Estimates from a network trained on simulations for possibly hypothetical materials (not calculations)

With ML-r2SCAN, we obtain for the Hf–Zn exchange defect in Zn2Hf3 (P4/mmm, No. 123) (charge: 0) an energy to exchange two nearby atoms of 1.74 eV.
Calculations on EuAl2S7La2 (R32, No. 155) with ML-r2SCAN yield a predicted band gap of 0.57 eV.
With ML-r2SCAN+rVV10, we obtain for a GdHI2(10-12) slab (P6_3/mmc, No. 194) a surface energy of 0.36 J/m2.
Calculations on a Se monovacancy in IrSe2 (Pnma, No. 62) (in the growth that favours it most) with ML-r2SCAN with HSE06 band edges (remark: further charges may be stable) yield a formation energy with Fermi level in mid gap of 1.93 eV.
With ML-r2SCAN, we obtain for SiSn7O16 (Immm, No. 71) a mean linear thermal expansion at 300 K of 4.3 ppm/K.
With ML-r2SCAN with HSE06 band edges, we obtain for a F-for-O substitution in ZrBa2O4 (I4/mmm, No. 139) (remark: further charges may be stable) a transition level above valence band (+1/0) of 4.63 eV.
With ML-r2SCAN, we obtain for PdIrMg4Si2 (P-6m2, No. 187) a plasma frequency of 4.83 eV.
Calculations on FePO3 (R3m) with ML-r2SCAN yield a mean electron effective mass of 9.6 m_e.
Calculations on Ga3Y2Ca3SrSi3 (P1, No. 1) with ML-PBEsol yield a shear modulus of 37.7 GPa.
With ML-r2SCAN, we obtain for the TaIr3/c-BN(110) interface an interface energy of 4.29 J/m².
Calculations on Ge24Sb4Te72 glass with ML-r2SCAN+D3 (remark: a learned potential made the glass) yield a formation energy of 0.07 eV/atom.
Calculations on the (0001) surface of GaF3 (R-3c) (from the bulk band edges) with ML-r2SCAN yield an ionization energy of 11.65 eV.
Calculations on a Dy-for-Ge substitution in Ga4GeSb2Te (I-42m, No. 121) with ML-r2SCAN+rVV10 with HSE06 band edges (remark: further charges may be stable; 4f levels left out) yield a transition level above valence band (0/-1) of 0.09 eV.
Calculations on PdSr2Si2 (C2/m, No. 12) with ML-r2SCAN yield a shear modulus of 28.3 GPa.
Calculations on InAgSi2As4 (P-1, No. 2) (temperature: 300) with ML-r2SCAN+rVV10 yield a mean lattice thermal conductivity with one isotope of each element at 300 K by the Boltzmann equation in r2SCAN of 2.85 W/(m K).
Calculations on Li2InGaS4 (I-42m) with ML-r2SCAN (remark: without LO-TO splitting) yield a highest zone-center phonon frequency of 393 cm-1.